Output of a DFT surrogate (not calculations):

formula	symmetry	system	functional	remark	result
MgO(100) covered by Ta$_3$AlC$_2$(0001)	-	-	ML-r²SCAN+rVV10	this method failed a lab check	separation work 0.92 J m-2
orthorhombic Rb$_2$Zn$_3$S$_4$ (rubidium zinc sulfide)	No. 72	-	ML-DD-r²SCANH with spin-orbit coupling	-	estimated electronic band gap 4.79 eV
monoclinic VTeO$_4$F	No. 4	-	ML-r²SCAN+rVV10	-	estimated electronic band gap 2.46 eV
AcRhGe3	C2/m	(111) surface	ML-r2SCAN	-	surface energy per unit area 0.97 J m-2
triclinic ZnAl$_2$SeS$_3$	No. 1	-	ML-r2SCAN	-	enthalpy of formation -1.13 eV/atom
Sr2ScTaO6	P21/c	at 300 K	ML-r2SCAN	-	κ$_{lat}$ without phonon-isotope scattering 3.4 W/(m K)
Im-3m Cr(100) on F-43m ZnS(100)	-	-	ML-r²SCAN+rVV10	this method failed a lab check	separation work 1.86 J m-2
monoclinic Rb$_2$Pb$_2$Se$_3$ (rubidium lead selenide)	No. 15	Ba$_{Rb}$, in the growth regime where the defect forms most readily	ML-r²SCAN with HSE06 band edges	further charges may be stable	ΔH$_f$ (E$_F$ = E$_{VBM}$ + E$_g$/2) 0.10 eV
amorphous N69Nb24Ba7 oxide	-	-	ML-r2SCAN	a learned potential made the glass	static dielectric constant 11.3
amorphous Si$_{0.69}$Zr$_{0.22}$Ti$_{0.09}$O$_x$N$_y$ (N/(N+O) = 0.47)	-	-	ML-r²SCAN+rVV10	a learned potential made the glass	Young's modulus 143 GPa
tetragonal CaIr$_4$P$_2$ (calcium iridium phosphide)	No. 136	(100) face	ML-r2SCAN	-	electron work function 3.21 eV
rhombohedral perovskite-type LaAlO$_3$(10$\bar{1}$0) covered by Sb(0001)	-	-	ML-r²SCAN+rVV10	this method failed a lab check	ideal work of separation (W$_{sep}$) 0.34 J m-2
tetragonal YRh$_2$InC (yttrium rhodium indium carbide)	No. 107	-	ML-r2SCAN	-	Drude plasma energy ħΩ_p 3.39 eV
monoclinic Mn$_4$Ge (manganese germanide)	No. 12	(10$\bar{1}$) face	ML-r2SCAN	-	electron work function 4.02 eV
a-Al$_2$O$_3$ with a HfSi overlayer	-	-	ML-r2SCAN	a learned potential made the glass	unrelaxed W$_{sep}$ 1.97 J m-2
amorphous Si$_{0.7}$Al$_{0.26}$Ba$_{0.04}$O$_{1.83}$	-	-	ML-r²SCAN+rVV10	a learned potential made the glass	density 2.49 g/cc
tetragonal CaAuF$_4$ (calcium gold fluoride)	No. 140	-	ML-r2SCAN	-	B$_0$ 79 GPa
Li2MgSe2	R3m	-	ML-r2SCAN	-	ion-clamped dielectric constant (r²SCAN) 4.20
Pd2Ga	P-62c	-	ML-PBEsol	-	resistivity ρ at 300 K 14.5 μΩ·cm
monolayer PdSe2 on Mo(111)	-	-	ML-r²SCAN+rVV10	-	unrelaxed work of adhesion 5.21 J m-2
monoclinic TlAu(SeO$_4$)$_2$	No. 12	-	ML-r2SCAN	-	effective mass of holes 4.0 m_e
monoclinic Sr$_2$(PO$_4$)I	No. 14	-	ML-r2SCAN	-	shear modulus 22.0 GPa
rhombohedral Ba$_3$Lu$_4$O$_9$ (barium lutetium oxide)	No. 148	-	ML-r2SCAN	-	ion-clamped dielectric constant (r²SCAN) 4.03
TaN(110)/ML α-In$_2$Se$_3$ (octahedral In down) contact	-	-	ML-r²SCAN+rVV10	-	unrelaxed work of adhesion 4.54 J m-2